These calculated values have been blurred a little, so none is exact.

Applied to a pair made of Al substituting for Sc and a Sc-site vacancy in bixbyite scandium sesquioxide, approximate HSE06 gives the metastable trap depth Ec − Et (-1/-2) as 3.91 eV.
The approximate r2SCAN+rVV10 with HSE06 band edges conduction band offset (top layer relative to the bottom layer) for the WSi2N4/MoSeS vdW heterojunction is about 1.33 eV.
The binding energy of the complex (positive means attraction) for neutral defects that approximate HSE06 assigns to a pair made of B substituting for C and O substituting for C in 3C-carborundum is about 2.70 eV.
In this work, the 3D migration energy Em (upper bound) for vacancy-assisted diffusion of substitutional Sc on Ti sites in anatase titanium(IV) oxide (I41/amd, q = -5) (remark: The guest and the vacancy have formal charges of one sign, so they may repel, and be kept together only by the definition) at the approximate r2SCAN level is about 2.68 eV.
Evaluating the shift in the Schottky barrier for electrons for substitutional As on Si site 2 (1 Ti and 4 Si neighbors) in layer 2 of the a-Ti0.50Si0.50/Si interface (sample 26) with approximate r2SCAN (Ansatz, on VASP's structure) gives -0.1 eV.
System: a pair made of Sc substituting for Al and a N-site vacancy in 2H-aluminium nitride; functional: approximate HSE06; trap level Et − Ev (+1/0): about 4.0 eV.
Checked the approximate dielectric-dependent hybrid+SOC valence band offset (first layer relative to the second layer) for the β-Al1.5In0.25Ga0.25O3–β-(AlxGa1−x)2O3 (x = 0.75) heterointerface (substrate: β-Al1.5Ga0.5O3(−201)) (remark: this method failed a lab check: barrier for holes) and got 0.24 eV.
